{"formula": "Ca2MoO12Tc2", "sg": "#15", "xc": "ML-r2SCAN+D4", "predicted band gap [eV]": 2.90}
{"formula": "Ca2HgN(0 1 0) surface", "sg": "#63", "xc": "ML-RPBE", "adsorption energy of CO by RPBE [eV]": -0.71}
{"formula": "H6Se4Si5Zn", "sg": "#13", "xc": "ML-r2SCAN+rVV10", "bulk modulus [GPa]": 14.8}
{"formula": "MoO7Sn2", "sg": "#2", "xc": "ML-r2SCAN+rVV10", "predicted band gap [eV]": 2.06}
{"formula": "MgZnTeSe", "sg": "P3m1", "case": "(10-10) surface", "xc": "ML-r²SCAN", "ionization potential [eV]": 5.78}
{"formula": "NpO6Sr2V", "sg": "#87", "xc": "ML-HSE", "predicted band gap [eV]": 2.03}
{"formula": "BeCd6S6Te3Zn2", "sg": "#8", "xc": "ML-r²SCAN", "mean electron mass [electron masses]": 0.171}
{"formula": "Fe2MgO8V2", "sg": "#1", "xc": "ML-HSE", "predicted band gap [eV]": 2.00}